Predictions of a model fitted to DFT for materials that may not exist.

Fm-3m Al(100) on Fm-3m Mg2Si(111) | ML-r2SCAN+rVV10 | interface dipole Δ 1.26 eV
Fm-3m LaBi(100) on P-1 Nb2Se9(010) | ML-r2SCAN+rVV10 | interface dipole Δ -0.88 eV